Estimates for ideal, clean interfaces

Calculations on Ni<sub>3</sub>P(110) [I-4] deposited on ZrIr<sub>3</sub>(100) [Pm-3m] with ML-predicted r2SCAN+rVV10 yield a separation work of 3.9 J/m^2.